Estimates from a network trained on simulations (not first-principles results)

compound	space group	case	method	remark	result
Zn3InPTe3	Pm-3m	neutral P vacancy, P-rich	ML-r²SCAN	-	ΔE_f 1.68 eV
LiO3Ta	P-1, #2	neutral tantalum monovacancy, Ta-rich growth conditions	ML-r²SCAN	-	ΔE_f 14.72 eV
BiCa2F	Cmcm, #63	-	ML-r²SCAN	-	heat of formation -2.20 eV per atom
amorphous Te0.49Ge0.27Si0.24	-	-	ML-r2SCAN+rVV10	a learned potential made the glass	density 4.72 g/cm^3
LaPt3	Pm-3m, #221	-	ML-r²SCAN	-	heat of formation -0.89 eV per atom
AuBa4Pd	P4/mmm, #123	-	ML-r²SCAN	-	predicted energy gap 0.00 eV
In4SbP3	Cc	(10-1) surface	an ML model of the study of adsorption in HSE06+D4 (starting from r2SCAN+rVV10's structures)	-	ΔE_ads of S (HSE06-D4) -0.30 eV
pyrochlore Mn2O7Sc2	-	-	ML-r²SCAN	-	ε_s 27.2
amorphous Zn55Y23In22 oxide	-	-	ML-r²SCAN	a learned potential made the glass	low-frequency dielectric constant 15.2
Ag5Ga2K3Te11Zn4	P-1, #2	silver interstitial	ML-DD-RSH-CAM	further charges may be stable	(+1/0) level relative to the valence band maximum 1.65 eV
InMgRhTi	P4mm, #99	-	ML-r²SCAN	-	B_0 95 GPa
amorphous Ti oxynitride with 35% N	-	-	ML-r2SCAN+rVV10	a learned potential made the glass	density 4.16 g/cm^3